At the ML-DFT (r2SCAN) level, Ca3Y2Si3O12 [C2/m] shows an electronic permittivity by r2SCAN of 3.05.
At the ML-hybrid DFT (HSE06) level, Fe4Co4H [I4/mmm] shows an estimated band gap of 0.00 eV.
At the ML-DFT (r2SCAN) level, a solid solution of molybdenum in aluminum at a temperature of 650 K shows a free energy of segregation to grain boundaries of -0.34 eV.
At the ML-DFT (r2SCAN) level, BaPaTaO6 [P-31c] shows an electron effective mass of 22.7 m_e.
According to ML-DFT (r2SCAN), Ni2PbClF7 [P-31m] (remark: without LO-TO splitting) has a highest zone-center phonon of 495 cm-1.
At the ML-r2SCAN+rVV10 level, bilayer Cs2Sn(OK)6 (remark: this method failed a lab check) shows a work of separation of 0.362 J/m².
At the ML-r2SCAN+rVV10 level, the KSmS2(10-14) (R-3m)/Cu3VS4(110) (P-43m) interface (remark: this method failed a lab check) shows a work of separation of 0.84 J/m².
At the ML-r2SCAN with hybrid band edges level, InGaAs2 with an Al0.9Hf0.1O1.55 overlayer (remark: a learned potential made the glass; this method failed a lab check) shows an electron barrier of 3.12 eV.